Rough figures, taken from calculations and perturbed at random

Crystal  Case  Functional  Transition level above valence band (0/-1) [eV]
bulk 2H-MoS2  F atom occupying a S site beside F in place of one S atom  approximate HSE06  0.97